## amorphous Si81Ge19 oxide
ML-r2SCAN+rVV10 results
remark: a learned potential made the glass
ρ: 2.51 g/cm^3

## monolayer HfS2 on Pb(100)
ML-r2SCAN+rVV10 results
unrelaxed interfacial cleavage energy: 0.41 J/m²